ML-r2SCAN+rVV10 with HSE06 band edges predicts that P-4m2 InGaSb2(100) [zincblende (110)] on R-3m Sb2Te2Se(0001) has a valence offset (film less substrate) of 0.37 eV.

ML-r2SCAN+rVV10 with HSE06 band edges predicts that P-3m1 CaMg2N2(0001) on I-42d CuGaS2(101) has a valence offset (film less substrate) of 0.41 eV.

ML-HSE06 gives Fr2Hf4NpScS14 [Imm2, No. 44] an estimated band gap of 1.39 eV.

ML-r2SCAN gives NiCuMg [I4mm, No. 107] an energy of formation of -0.07 eV/atom.

ML-r2SCAN gives Ti3Nb2C4 [P4/mnc, No. 128] an estimated band gap of 0.00 eV.

ML-r2SCAN+rVV10 predicts that amorphous In57Zn36Se7 oxide (remark: a learned potential made the glass) has a density of 6.35 g/cm³.

ML-r2SCAN predicts that amorphous Ta0.56Al0.32P0.12O1.11N0.71 (remark: a learned potential made the glass) has a static dielectric constant of 16.0.

ML-r2SCAN gives the neutral V_Ti defect in Zr3Ti3Co10Si5 [P4/mmm, No. 123] (Ti-rich conditions) a defect formation energy of 2.52 eV.

ML-r2SCAN+rVV10 predicts that In2CuScCl6 [Fm-3m] has a hole mass of 3.3 m_e.

ML-r2SCAN+rVV10 gives Mo-terminated trimolybdenum silicide (110) (A15 type) with a vanadium(110) overlayer (remark: this method failed a lab check) a work of separation of 5.05 J/m².

ML-r2SCAN gives Li2HgCl4 [P4/ncc] an energy of formation of -1.51 eV/atom.

ML-r2SCAN predicts that Sc2Cu2Ni2IrRh [P3m1] has a bulk modulus of 169 GPa.

ML-r2SCAN+rVV10 with HSE06 band edges predicts that tetragonal copper dialuminide (110)/trigonal CaMg2Sb2(0001) (remark: this method failed a lab check) has an electron barrier of 0.72 eV.

ML-DD-RSH-CAM predicts that interstitial H in Hg3CdS4 [Pmn21] (remark: further charges may be stable) has a transition level above valence band (+1/0) of 1.12 eV.

ML-HSE06 with spin–orbit coupling predicts that the InxAl1−xP (x = 0.5625)/AlxGa1−xAs (x = 0.375) heterojunction on a (110) AlAs0.625P0.375 substrate (remark: this method failed a lab check) has a hole barrier from the first layer into the second of -0.48 eV.

ML-r2SCAN predicts that the germanium–nickel anti-site defect pair in Ni2Ge (dinickel germanide) [Pnma, No. 62] (charge: 0) has an energy to exchange two nearby atoms of 2.18 eV.